{"formula": "Mn4P6N12Te", "sg": "I-43m", "case": "at 300 K", "xc": "ML-r²SCAN", "lattice thermal diffusivity [mm²/s]": 7.8}
{"formula": "CsZn4Sb3O12", "sg": "R3", "case": "at 300 K", "xc": "ML-r²SCAN", "lattice thermal diffusivity [mm²/s]": 2.25}
{"formula": "K2LiAsO4", "sg": "Cmc21", "case": "at 300 K", "xc": "ML-r²SCAN", "lattice thermal diffusivity [mm²/s]": 0.51}
{"formula": "LuRhO3 perovskite", "case": "at 300 K", "xc": "ML-r²SCAN", "lattice thermal diffusivity [mm²/s]": 1.53}
{"formula": "Bi4CoS7", "sg": "C2/m", "case": "at 300 K", "xc": "ML-r²SCAN", "lattice thermal diffusivity [mm²/s]": 0.65}
{"formula": "AlSnON", "sg": "Pca21", "case": "at 300 K", "xc": "ML-r²SCAN+rVV10", "lattice thermal diffusivity [mm²/s]": 12.9}
{"formula": "Rb2Mg5B4N8", "sg": "C2/c", "case": "at 300 K", "xc": "ML-r²SCAN", "lattice thermal diffusivity [mm²/s]": 1.53}
{"formula": "Ca4AlTaO8", "sg": "Cmmm", "case": "at 300 K", "xc": "ML-r²SCAN", "lattice thermal diffusivity [mm²/s]": 1.37}
{"formula": "Sr2Zn2O2TeS", "sg": "P-1", "case": "at 300 K", "xc": "ML-r²SCAN", "lattice thermal diffusivity [mm²/s]": 1.83}
{"formula": "BaGa2Te4", "sg": "Cccm", "case": "at 300 K", "xc": "ML-r²SCAN+rVV10", "lattice thermal diffusivity [mm²/s]": 1.59}
{"formula": "AgZnPO4", "sg": "I-4", "case": "at 300 K", "xc": "ML-r²SCAN", "lattice thermal diffusivity [mm²/s]": 0.76}
{"formula": "Tl2Se3", "sg": "I41/amd", "case": "at 300 K", "xc": "ML-r²SCAN", "lattice thermal diffusivity [mm²/s]": 0.319}
{"formula": "Mg2TiSnO6", "sg": "R3", "case": "at 300 K", "xc": "ML-r²SCAN", "lattice thermal diffusivity [mm²/s]": 3.57}
{"formula": "CaCu3TiTc3O12", "sg": "R-3", "case": "at 300 K", "xc": "ML-r²SCAN+U", "lattice thermal diffusivity [mm²/s]": 1.60}
{"formula": "Sr2(VO4)Cl", "sg": "P21/m", "case": "at 300 K", "xc": "ML-r²SCAN", "lattice thermal diffusivity [mm²/s]": 0.92}
{"formula": "Mg4Cd3Fe3TeRhO16", "sg": "R3m", "case": "at 300 K", "xc": "ML-r²SCAN+U", "lattice thermal diffusivity [mm²/s]": 2.44}
{"formula": "Ba2Se3", "sg": "I41md", "case": "at 300 K", "xc": "ML-r²SCAN+rVV10", "lattice thermal diffusivity [mm²/s]": 0.50}
{"formula": "Al3Se2SO12F3", "sg": "P-1", "case": "at 300 K", "xc": "ML-r²SCAN", "lattice thermal diffusivity [mm²/s]": 2.06}
{"formula": "Ba10Mg4Zn6Te5Se5O10", "sg": "P3m1", "case": "at 300 K", "xc": "ML-r²SCAN", "lattice thermal diffusivity [mm²/s]": 1.35}
{"formula": "PdGeSe3", "sg": "C2/m", "case": "at 300 K", "xc": "ML-r²SCAN+rVV10", "lattice thermal diffusivity [mm²/s]": 4.9}
{"formula": "spinel Lu2MgSe4", "case": "at 300 K", "xc": "ML-r²SCAN+rVV10", "lattice thermal diffusivity [mm²/s]": 3.90}
{"formula": "Cu2CaSnSe4", "sg": "I-42m", "case": "at 300 K", "xc": "ML-r²SCAN", "lattice thermal diffusivity [mm²/s]": 0.88}
{"formula": "Mn3PtO8", "sg": "R-3m", "case": "at 300 K", "xc": "ML-r²SCAN+U+rVV10", "lattice thermal diffusivity [mm²/s]": 24.5}
{"formula": "Rb5As3O2", "sg": "P1", "case": "at 300 K", "xc": "ML-r²SCAN+rVV10", "lattice thermal diffusivity [mm²/s]": 0.370}